# Estimates from a network trained on simulations for known or invented materials (not calculations)

| compound | functional | remark | predicted Tauc gap energy ET [eV] |
|---|---|---|---|
| lutetium lanthanum aluminum hafnium oxide glass (La/(Lu+La+Al+Hf) = 0.32, Al/(Lu+La+Al+Hf) = 0.23, Hf/(Lu+La+Al+Hf) = 0.12) | ML-r2SCAN with HSE06's shift | a learned potential made the glass; this method failed a lab check | 5.45 |
| tellurium indium oxide glass (In/(Te+In) = 0.28) | ML-r2SCAN with HSE06's shift | a learned potential made the glass; this method failed a lab check | 3.65 |
| tellurium lead oxide glass (Pb/(Te+Pb) = 0.34) | ML-r2SCAN with HSE06's shift | a learned potential made the glass; this method failed a lab check | 3.54 |
| amorphous Zr80Ba13Al7 oxynitride with 44% N | ML-r2SCAN with HSE06's shift | a learned potential made the glass; this method failed a lab check | 3.15 |
| SiBiTiON glass (24.6 at.% Si, 13.1 at.% Bi, 3.3 at.% Ti, 25.9 at.% O and 33 at.% N) | ML-r2SCAN with HSE06's shift | a learned potential made the glass; this method failed a lab check | 3.12 |
| amorphous Co58Zr42 oxynitride with 85% N | ML-r2SCAN with HSE06's shift | a learned potential made the glass; this method failed a lab check | 2.64 |
| amorphous B73Ti27 oxide | ML-r2SCAN with HSE06's shift | a learned potential made the glass; this method failed a lab check | 4.63 |
| Se-Ga-Ge glass (36 at.% Ga and 6 at.% Ge, balance Se) | ML-r2SCAN with HSE06's shift | a learned potential made the glass; this method failed a lab check | 1.67 |
| silicon aluminum calcium oxide glass (Si0.76Al0.12Ca0.12O1.82) | ML-r2SCAN with HSE06's shift | a learned potential made the glass; this method failed a lab check | 7.00 |
| zinc zirconium aluminum silicon oxide glass (Zr/(Zn+Zr+Al+Si) = 0.19, Al/(Zn+Zr+Al+Si) = 0.11, Si/(Zn+Zr+Al+Si) = 0.05) | ML-r2SCAN with HSE06's shift | a learned potential made the glass; this method failed a lab check | 3.63 |
| Sb-Nb glass (32 at.% Nb, balance Sb) | ML-r2SCAN with HSE06's shift | a learned potential made the glass; this method failed a lab check | 1.38 |
| Si-Te-Zr glass (35 at.% Te and 14 at.% Zr, balance Si) | ML-r2SCAN with HSE06's shift | a learned potential made the glass; this method failed a lab check | 1.16 |
| silicon potassium niobium oxide glass (K/(Si+K+Nb) = 0.23, Nb/(Si+K+Nb) = 0.21) | ML-r2SCAN with HSE06's shift | a learned potential made the glass; this method failed a lab check | 4.74 |
| yttrium hafnium calcium scandium oxide glass (Hf/(Y+Hf+Ca+Sc) = 0.27, Ca/(Y+Hf+Ca+Sc) = 0.26, Sc/(Y+Hf+Ca+Sc) = 0.1) | ML-r2SCAN with HSE06's shift | a learned potential made the glass; this method failed a lab check | 5.39 |
| Sr-Ag-Mg glass (33 at.% Ag and 26 at.% Mg, balance Sr) | ML-r2SCAN with HSE06's shift | a learned potential made the glass; this method failed a lab check | 1.85 |
| zirconium bismuth tungsten oxide glass (W/(Zr+Bi+W) = 0.2, Bi/(Zr+Bi+W) = 0.19) | ML-r2SCAN with HSE06's shift | a learned potential made the glass; this method failed a lab check | 3.96 |